Estimates, from a fitted model

# ML-estimated enthalpy of formation [eV/atom]; ML-estimated heat conductivity [W/(m K)]; ML-estimated Debye temperature [kelvins]
Br2 C2 O2 Sr1, -1.47 1.55 188
Pt2 Sn1 Tb1, -1.02 20.6 234
As2 Be3, -0.28 16.2 495
Gd2 H9 K3, -0.48 3.30 321
Mo1 N2, -0.25 56 745
Ag2 O3 Pb1, -0.53 1.49 181
As3 Li3 O11 Se1 Sm2, -2.33 1.61 387